Estimated by a model fitted to DFT

{"compound": "As(0001) (R-3m) on a NbIr3(100) (Pm-3m) substrate", "method": "ML-predicted r2SCAN+rVV10", "interface separation energy [J/m²]": 2.87}
{"compound": "P-6m2 WC(10-10) on F-43m InSb(110)", "method": "ML-predicted r2SCAN+rVV10", "remark": "this method failed a lab check: work of separation", "interface separation energy [J/m²]": 1.28}
{"compound": "Be(0001) on top of HfSi2(101) (C49 type)", "method": "ML-predicted r2SCAN+rVV10", "remark": "this method has passed no lab check, and failed one on pairs that react", "work of interfacial separation per unit area [J/m²]": 2.19}
{"compound": "NbAs(001) (I41md) on a CaWO4(001) (I41/a) substrate", "method": "ML-predicted r2SCAN+rVV10", "remark": "this method failed a lab check: work of separation", "interface separation energy [J/m²]": 2.08}
{"compound": "MoO2(001) (P42/mnm) on a Ta3Al2C(100) (P4132) substrate", "method": "ML-predicted r2SCAN+rVV10", "interface separation energy [J/m²]": 3.37}
{"compound": "CaS(100) (Fm-3m) on a KMgH3(100) (Pm-3m) substrate", "method": "ML-predicted r2SCAN+rVV10", "interface separation energy [J/m²]": 0.36}
{"compound": "BaS3(001) (P-421m) on a KCl(100) (Fm-3m) substrate", "method": "ML-predicted r2SCAN+rVV10", "interface separation energy [J/m²]": 0.17}
{"compound": "Fe(111) (Im-3m) on a Hf2Ge(211) (I4/mcm) substrate", "method": "ML-predicted r2SCAN+rVV10", "interface separation energy [J/m²]": 3.9}